ML estimates for known or invented materials:

compound; space group; method; states at Fermi level with spin-orbit coupling [per eV per atom]
Ir-Co compound Ir3Co; I4/mcm, No. 140; ML-DFT (r2SCAN); 0.90
Ta2Ti3Te (tantalum titanium telluride); P63/mmc, No. 194; ML-DFT (r2SCAN); 0.87